# Predictions of a model fitted to DFT for materials that may not exist (not calculations)

Mg30NiVO32 (P4/mmm) by ML-r2SCAN+U (remark: without LO-TO splitting) -> highest zone-center phonon 640 cm⁻¹